amorphous aluminum yttrium oxide (Y/(Al+Y) = 0.11) / ML-r2SCAN (remark: a learned potential made the glass) / static dielectric constant 10
Mg3Zn4F12 in Im-3, cubic / ML-r²SCAN+rVV10 / bulk modulus 103 GPa